Surrogate-model predictions

monoclinic niobium triselenide (101̄)/tetragonal copper indium sulfide (101); surrogate r²SCAN+rVV10 (remark: this method failed a lab check: work of separation); interfacial work of separation: 0.33 J/m²
hexagonal dysprosium(101̄0)/monoclinic neodymium diselenide (100); surrogate r²SCAN+rVV10 (remark: this method failed a lab check: work of separation); interfacial work of separation: 1.77 J/m²
P6/mmm ScB2(11-20) on R-3m NaLuS2(10-14); surrogate r²SCAN+rVV10 (remark: this method failed a lab check: work of separation); interfacial work of separation: 1.17 J/m²
cubic silver(111)/cubic nickel monoaluminide (111); surrogate r²SCAN+rVV10; interfacial work of separation: 2.44 J/m²
hexagonal palladium monotelluride (101̄0)/orthorhombic calcium zirconate (100); surrogate r²SCAN+rVV10 (remark: this method failed a lab check: work of separation); interfacial work of separation: 0.64 J/m²
cubic trimolybdenum silicide (100)/orthorhombic magnesium germanium nitride (100); surrogate r²SCAN+rVV10 (remark: this method failed a lab check: work of separation); interfacial work of separation: 2.38 J/m²
Pmc21 AlGaN2(010) [wurtzite (10-10)] on R-3m AgScO2(01-12); surrogate r²SCAN+rVV10; interfacial work of separation: 1.3 J/m²
hexagonal tantalum disilicide (101̄0)/rhombohedral KLaTe₂(101̄4); surrogate r²SCAN+rVV10 (remark: this method failed a lab check: work of separation); interfacial work of separation: 1.17 J/m²
cubic LiZn(111)/rhombohedral GST124(0001); surrogate r²SCAN+rVV10 (remark: this method failed a lab check: work of separation); interfacial work of separation: 1.08 J/m²
cubic beryllium telluride (111)A/orthorhombic RuGa₂(001); surrogate r²SCAN+rVV10; interfacial work of separation: 1.37 J/m²
Pm-3m HoMg(110) on Pm-3m SrHg(111); surrogate r²SCAN+rVV10; interfacial work of separation: 1.58 J/m²
I4/mmm TiAl3(112) on Pm-3m K3AuO(100); surrogate r²SCAN+rVV10 (remark: this method failed a lab check: work of separation); interfacial work of separation: 0.93 J/m²
Ama2 Sr2SnS4(010) on I-42d CuGaTe2(110); surrogate r²SCAN+rVV10; interfacial work of separation: 0.64 J/m²
Pm-3m Pd3Sn(100) on P63/m LaBr3(10-10); surrogate r²SCAN+rVV10 (remark: this method failed a lab check: work of separation); interfacial work of separation: 0.69 J/m²
cubic Mo₃Ge(100)/orthorhombic dicobalt silicide (100); surrogate r²SCAN+rVV10; interfacial work of separation: 5.36 J/m²
cubic MgPd(111)/trigonal SrGeTeO₆(112̄2); surrogate r²SCAN+rVV10 (remark: this method failed a lab check: work of separation); interfacial work of separation: 2.25 J/m²